Formula  Symmetry  Functional  Remark  Result
Sn2NiZn2MgO8  I-42d  ML-r²SCAN+U  -  hole mass 4.2 m_e
CuGaSnGeBi4  I-4  ML-DFT (r2SCAN)  -  predicted band gap 0.00 eV
Fm-3m KCl(100)/R-3m KErTe2(10-11)  -  ML-r²SCAN+rVV10  this method failed a lab check  work of separation 0.22 J/m²
Ru2SnGaNa  Fm-3m  ML-DFT (r2SCAN)  -  formation energy 0.03 eV/atom